Properties predicted by machine learning for possibly hypothetical materials (not simulated directly)

ML-r2SCAN+rVV10 run on PbICl2 (C2/m, monoclinic) finished: valence-band hole effective mass = 2.11 m₀
ML-r2SCAN+U run on RbAmFeO3 (P63/mmc, hexagonal) finished: valence-band hole effective mass = 5.0 m₀
ML-r2SCAN meta-GGA run on FrAlF4·2H2O (C2/c, monoclinic) finished: valence-band hole effective mass = 13.4 m₀
ML-r2SCAN meta-GGA run on H9CrN5 (P-1, triclinic) finished: valence-band hole effective mass = 10.8 m₀
ML-r2SCAN meta-GGA run on TlPbAlF6 (Imma, orthorhombic) finished: valence-band hole effective mass = 4.8 m₀
ML-r2SCAN+rVV10 run on P8H12ClN3O (P-1) finished: valence-band hole effective mass = 5.9 m₀
ML-r2SCAN+rVV10 run on SrSn2Se3 (Pmc21, orthorhombic) finished: valence-band hole effective mass = 0.42 m₀
ML-r2SCAN meta-GGA run on Ta2O5 (Cmcm, orthorhombic) finished: valence-band hole effective mass = 2.10 m₀